Crystal & Space group & System & Theory & Ionisation energy [eV] \\
\hline
calcium lead selenide (Ca$_3$PbSe$_4$) & #160 & (11$\bar{2}$0) surface & ML-r2SCAN+rVV10 & 4.81 \\
barium oxide (BaO) & #221 & (111) surface & ML-DFT (r2SCAN) & 2.87 \\
ZnMoTeO$_6$ (001) surface & #18 & - & ML-r2SCAN+D4 & 8.18 \\
strontium lutetium oxide (SrLu$_2$O$_4$) & #62 & (101) surface & ML-DFT (r2SCAN) & 4.79 \\
CaCo2F6 & P-31m & (10-11) surface & ML-DFT (r2SCAN) & 5.47 \\
thallium lead zirconium oxide (Tl$_2$PbZrO$_4$) & #15 & (100) surface & ML-DFT (r2SCAN) & 4.67 \\
cobalt indium oxide (CoIn$_3$O$_6$) & #206 & (111) surface & ML-DFT (r2SCAN) & 5.74 \\
Mn$_2$Ge$_3$As$_3$ (110) surface & #5 & - & ML-DFT (r2SCAN) & 4.98 \\
Zn$_4$As$_2$Se (10$\bar{1}$) surface & #10 & - & ML-r2SCAN+rVV10 & 4.79 \\
CsPa3O2N4 & P-3m1 & (0001) surface & ML-r2SCAN+rVV10 & 1.24 \\
Ag2GeO3 & P-1 & (100) surface & ML-DFT (r2SCAN) & 5.79 \\
Na$_2$LiPSe$_4$ (102) surface & #82 & - & ML-r2SCAN+rVV10 & 5.21 \\
Cu$_8$Te$_2$H$_8$SeS (100) surface & #198 & - & ML-DFT (r2SCAN) & 5.23 \\
SnP$_2$O$_7$ (10$\bar{1}$) surface & #14 & - & ML-DFT (r2SCAN) & 8.10 \\
strontium ruthenium oxide (Sr$_2$Ru$_3$O$_8$) & #12 & (100) surface & ML-DFT (r2SCAN) & 1.73 \\
YReNSeF$_2$ (001) surface & #2 & - & ML-r2SCAN+rVV10 & 5.56 \\